Compound  Symmetry  System  Method  Remark  Result
Mo$_{3}$NiB$_{3}$  No. 63  -  ML-r²SCAN  -  estimated bandgap 0.00 eV
NbV$_{2}$Se$_{2}$S$_{4}$  No. 156  -  ML-r²SCAN  -  modulus of rigidity (G) 21.5 GPa
Cmcm HfSi2(010) on I-43m Ca4Al6O13(100)  -  -  ML-r2SCAN+rVV10 with HSE06 band edges  this method failed a lab check  Schottky barrier Φ$_{n}$ 1.07 eV
scheelite-type SrMoO$_{4}$(112) covered by TiAl(101)  -  -  ML-r2SCAN+rVV10  this method failed a lab check  work of interfacial separation per unit area 1.46 J/m²
NpReAsBr12  Pmm2  -  ML-r2SCAN+rVV10  -  estimated bandgap 1.06 eV
CaNi$_{5}$Si$_{3}$  No. 62  -  ML-r²SCAN  -  free-carrier plasma frequency 2.82 eV
Bi$_{2}$S$_{6}$O$_{21}$  No. 2  O-site Cl, in the growth limit that most favours this defect  ML-r2SCAN with HSE06 band edges  further charges may be stable  defect formation energy E^f for a mid-gap Fermi level 1.61 eV
La$_{3}$InO$_{6}$  No. 36  -  ML-r²SCAN  without LO-TO splitting  top zone-centre optical mode 574 cm^-1
SrMg$_{2}$As$_{2}$(0001) [P$\bar{3}$m1] with a ZrMo$_{2}$(100) [Fd$\bar{3}$m] overlayer  -  -  ML-r2SCAN+rVV10 with HSE06 band edges  this method failed a lab check  Schottky barrier Φ$_{n}$ 0.48 eV
AgZnInTe$_{3}$  No. 122  -  ML-r2SCAN+rVV10  -  estimated bandgap 0.75 eV
V3S4  Pm  neutral S vacancy, S-rich  ML-r2SCAN+rVV10  -  defect formation enthalpy ΔH$_{f}$ 3.38 eV
amorphous Si94Al6 oxynitride with 37% N  -  -  ML-r²SCAN  a learned potential made the glass  ΔE$_{f}$ -2.12 eV per atom
SrSnO$_{3}$/Ca$_{x}$Pb$_{1-x}$SnO$_{3}$ (x = 0.5) heterojunction (substrate: KTa$_{0.75}$Nb$_{0.25}$O$_{3}$(001))  -  -  an ML model of a dielectric-dependent hybrid + SOC  this method failed a lab check  ΔE$_{c}$ (second layer relative to the first layer) 0.36 eV
amorphous Ni96Sr4 oxide  -  -  ML-r2SCAN with HSE06's shift  a learned potential made the glass; this method failed a lab check  estimated Tauc band gap 3.76 eV
La4Sc4SbS10Cl  P1  (111) surface  ML-r²SCAN  -  γ$_{surf}$ 0.68 J/m²
Hg$_{2}$ZnSe$_{3}$  No. 9  -  ML-r²SCAN  -  estimated bandgap 0.10 eV
melt-quenched amorphous GeSbTeSe (atomic ratio Ge:Sb:Te:Se = 25:28:21:26)  -  -  ML-r2SCAN+rVV10  a learned potential made the glass  gravimetric density 5.41 g cm⁻³
melt-quenched amorphous Sn–Zn–Ge–O (17.7 at.% Sn, 15.4 at.% Zn, 5.4 at.% Ge and 61.5 at.% O)  -  -  ML-r2SCAN+rVV10  a learned potential made the glass  Young's modulus 109 GPa
melt-quenched amorphous W–Sc–Al–O (17.6 at.% W, 7.6 at.% Sc, 4.1 at.% Al and 70.6 at.% O)  -  -  ML-r²SCAN  a learned potential made the glass  static relative permittivity 10.6
TiZn$_{2}$/GaN(0001) metal-semiconductor junction  -  -  ML-r2SCAN with HSE06 band edges  this method failed a lab check  Schottky barrier Φ$_{n}$ 0.33 eV
osmium sesquisilicide  No. 60  Si-site O  ML-r2SCAN with HSE06 band edges  further charges may be stable  (0/+1) level relative to the valence band maximum 0.61 eV
Zr3Cu3Sn4  I-43d  -  ML-r²SCAN  -  free-carrier plasma frequency 2.14 eV
InTl2Sb3  Imm2  (141) surface  ML-r2SCAN+rVV10  -  γ$_{surf}$ 0.46 J/m²
Al3Sn  Pm-3n  (210) surface  ML-r2SCAN+rVV10  -  E$_{vac}$ − E$_{F}$ 4.19 eV